Estimates for ideal, clean interfaces

We ran ML-predicted r2SCAN+rVV10 on Na(100) (Im$\bar{3}$m) deposited on W$_{2}$B(211) (I4/mcm) and found that its separation work is 1.44 J/m2.
We ran ML-predicted r2SCAN+rVV10 on LiPd(0001) (P$\bar{6}$m2) deposited on NbGa$_{3}$(001) (I4/mmm) and found that its separation work is 2.98 J/m2.
We ran ML-predicted r2SCAN+rVV10 on ZrTe(10$\bar{1}$0) (P$\bar{6}$m2) deposited on LaOF(100) (P4/nmm) (remark: this method failed a lab check: work of separation) and found that its separation work is 0.45 J/m2.
When LaNi$_{2}$(111) (Fd$\bar{3}$m) deposited on Hf$_{2}$Ge(112) (I4/mcm) is calculated with ML-predicted r2SCAN+rVV10, the separation work is 2.97 J/m2.